{"compound": "HfTiO4", "space_group": "Cmmm", "system": "(100) surface", "method": "ML-DFT-r2SCAN", "ionization energy [eV]": 7.60}
{"compound": "Cs2Rb4Sb3Se9", "space_group": "P1, #1", "system": "(001) surface plane", "method": "ML-r²SCAN+rVV10", "ionization energy [eV]": 4.29}
{"compound": "BaTc2O8", "space_group": "C2/m, #12", "system": "(201) surface plane", "method": "ML-DFT-r2SCAN", "ionization energy [eV]": 8.48}
{"compound": "RbTaN2", "space_group": "P4/nmm", "system": "(100) surface", "method": "ML-r²SCAN+rVV10", "ionization energy [eV]": 3.04}
{"compound": "silicon ditelluride", "space_group": "Fdd2, #43", "system": "(101) surface plane", "method": "ML-r²SCAN+rVV10", "ionization energy [eV]": 5.31}
{"compound": "NaN3O8", "space_group": "P21/m, #11", "system": "(10-1) surface plane", "method": "ML-r²SCAN+rVV10", "ionization energy [eV]": 7.85}
{"compound": "YAl4N5", "space_group": "P21, #4", "system": "(101) surface plane", "method": "ML-DFT-r2SCAN", "ionization energy [eV]": 4.37}
{"compound": "Hg3Al2S2Cl4", "space_group": "C2/m, #12", "system": "(11-1) surface plane", "method": "ML-DFT-r2SCAN", "ionization energy [eV]": 6.66}
{"compound": "MgCaZn2Se4", "space_group": "I-42m", "system": "(110) surface", "method": "ML-DFT-r2SCAN", "ionization energy [eV]": 5.94}
{"compound": "SrSiAg2P4S7", "space_group": "I222", "system": "(010) surface", "method": "ML-DFT-r2SCAN", "ionization energy [eV]": 5.64}
{"compound": "LuB3O6", "space_group": "P63mc, #186", "system": "(11-20) surface plane", "method": "ML-DFT-r2SCAN", "ionization energy [eV]": 7.13}
{"compound": "MgZrZn3GeTe8", "space_group": "Cm, #8", "system": "(11-2) surface plane", "method": "ML-r²SCAN+rVV10", "ionization energy [eV]": 5.28}
{"compound": "Ti3V4Cd3P6W9O55", "space_group": "C2/c, #15", "system": "(010) surface plane", "method": "ML-r²SCAN+U", "ionization energy [eV]": 5.84}
{"compound": "Ga3RhO6", "space_group": "P21/m, #11", "system": "(101) surface plane", "method": "ML-DFT-r2SCAN", "ionization energy [eV]": 6.09}
{"compound": "ZrO2(CO2)", "space_group": "C2", "system": "(11-1) surface", "method": "ML-r²SCAN+rVV10", "ionization energy [eV]": 7.63}
{"compound": "KNaRuF6", "space_group": "P-31c, #163", "system": "(0001) surface plane", "method": "ML-DFT-r2SCAN", "ionization energy [eV]": 4.51}